Estimates for ideal, clean interfaces

At the ML-estimated r2SCAN+rVV10 level, I4/mmm MoSi₂ (110)/P4/nmm CuMnAs (001) shows a work of separation of 3.36 J/m².
According to ML-estimated r2SCAN+rVV10, Fd-3m LaRh₂ (111)/R-3c RhF₃ (01-12) (remark: this method failed a lab check: work of separation) has a work of separation of 3.29 J/m².
According to ML-estimated r2SCAN+rVV10, Fd-3m LuRh2(110) on Pbcn W2C(010) has a work of separation of 4.7 J/m².
According to ML-estimated r2SCAN+rVV10, Pmn2₁ Ag₃PS₄ (100)/I4/mmm Ba₂ZrO₄ (001) has a work of separation of 0.81 J/m².
At the ML-estimated r2SCAN+rVV10 level, P2₁/c SrBiO₃ (011)/Fd-3m ZnGa₂O₄ (111) shows a work of separation of 2.72 J/m².
At the ML-estimated r2SCAN+rVV10 level, Fd-3m MgCu2(100) on Fm-3m Pt(111) shows a work of separation of 3.89 J/m².
At the ML-estimated r2SCAN+rVV10 level, Fm-3m CaO(100) on P4/nmm LaOF(001) shows a work of separation of 0.63 J/m².
At the ML-estimated r2SCAN+rVV10 level, Cmcm ScGe(010) on P63mc MoN(10-11) shows a work of separation of 2.61 J/m².
At the ML-estimated r2SCAN+rVV10 level, Im-3m Mo (100)/Fm-3m CsF (100) (remark: this method failed a lab check: work of separation) shows a work of separation of 0.52 J/m².
According to ML-estimated r2SCAN+rVV10, P4/mbm V3B2(100) on P63/mmc Pt2B(0001) has a work of separation of 4.69 J/m².
At the ML-estimated r2SCAN+rVV10 level, P-31m Ta2N(10-10) on P6222 NbGe2(10-11) shows a work of separation of 3.36 J/m².
At the ML-estimated r2SCAN+rVV10 level, Fm-3m ThN (100)/Pm-3m KHgF₃ (100) (remark: this method failed a lab check: work of separation) shows a work of separation of 5.57 J/m².
According to ML-estimated r2SCAN+rVV10, Cmmm Nb5B6(010) on I4/mmm HfH2(101) has a work of separation of 3.19 J/m².
According to ML-estimated r2SCAN+rVV10, I4/mcm Co₂B (101)/Pm-3m CoAl (111) has a work of separation of 4.67 J/m².
According to ML-estimated r2SCAN+rVV10, P-43m Cu₃VSe₄ (110)/R-3c LaAlO₃ (10-14) has a work of separation of 0.96 J/m².
According to ML-estimated r2SCAN+rVV10, P6₃/mmc NiSb (0001)/Pm-3m CuAu₃ (100) has a work of separation of 2.99 J/m².